Surrogate-model predictions for real and hypothetical materials (not calculations)

[ML-r2SCAN meta-GGA] IrCuZn2Mn in #38: log moment slope with log volume = 0.56